Surrogate-model predictions

diamond-cubic germanium, hydrogen at an interstitial site next to substitutional nickel by ML-HSE06 (remark: shallow levels aren't counted) → transition level above valence band (+1/-1) 0.1 eV
4H-silicon carbide, oxygen at an interstitial site next to magnesium replacing carbon by ML-estimated HSE06 (remark: shallow levels aren't counted) → transition level above valence band (-1/-2) 2.54 eV
hexagonal BN (boron nitride) (P6$_{3}$/mmc, #194), interstitial beryllium (Be$_{i}$) diffusion, hexagonal, neutral by ML-estimated r2SCAN → migration barrier 0.29 eV
alpha-beryllium oxide, potassium at an interstitial site next to antimony replacing beryllium by ML-predicted HSE06 (remark: shallow levels aren't counted) → transition level above valence band (+2/0) 5.7 eV
monoclinic HfO2 (P21/c), B on Hf's site next to interstitial F by estimated HSE06 → binding energy (positive if they attract) (B_Hf(-2) + F_i(-1) → B_Hf–F_i(-3)) 0.15 eV
β-silicon nitride, yttrium replacing silicon next to hafnium replacing silicon by estimated HSE06 → binding energy (positive if they attract) (Fermi level at the conduction band's bottom) -0.96 eV
silicon-I, substitutional scandium next to substitutional gallium by surrogate HSE06 (remark: shallow levels aren't counted) → transition level above valence band (0/-1) 0.74 eV
β-gallium(III) oxide (C2/m, #12), silicon replacing gallium next to sodium replacing gallium by surrogate HSE06 → binding energy (positive if they attract) (Fermi level at mid-gap) 0.99 eV
m-zirconium dioxide, potassium at an interstitial site next to copper at an interstitial site by ML-estimated HSE06 (remark: shallow levels aren't counted) → transition level above valence band (+4/+3) 0.43 eV
cubic Cu$_{2}$O (copper(I) oxide) (Pn$\bar{3}$m, #224), copper vacancy next to scandium replacing copper by ML-estimated HSE06 → binding energy (positive if they attract) (Fermi level at the conduction band's bottom) 0.29 eV
rutile TiO2 (P42/mnm), C on O's site next to In on Ti's site by ML-HSE06 → binding energy (positive if they attract) (C_O(+6) + In_Ti(-1) → C_O–In_Ti(+5)) 0.58 eV
wurtzite AlN (P63mc), Br on N's site next to Zr on Al's site by estimated HSE06 (remark: shallow levels aren't counted) → transition level above valence band (+2/+1) 3.4 eV
wurtzite zinc oxide (P6$_{3}$mc, #186), interstitial oxygen next to tantalum replacing zinc by ML-HSE06 → binding energy (positive if they attract) (Fermi level at the conduction band's bottom) 0.68 eV
monoclinic InGaZnO$_{4}$ (IGZO) (P2/m, #10), hydrogen at an interstitial site next to chromium at an interstitial site, long-range-ordered alloy by surrogate HSE06 (remark: shallow levels aren't counted) → transition level above valence band (+4/+3) 0.84 eV
corundum (aluminum oxide), scandium replacing aluminum next to lithium replacing aluminum by surrogate HSE06 (remark: shallow levels aren't counted) → transition level above valence band (-1/-2) 1.62 eV
rutile tin dioxide (P4$_{2}$/mnm, #136), zinc replacing tin next to phosphorus replacing oxygen by surrogate HSE06 → binding energy (positive if they attract) (P_O(+3) + Zn_Sn(-2) → P_O–Zn_Sn(+1)) 4.07 eV